ML-r2SCAN predicts that chromium rhenium oxide (Cr<sub>2</sub>ReO<sub>6</sub>) (P4<sub>2</sub>/mnm) has an elastic constant (C33) of 479 GPa.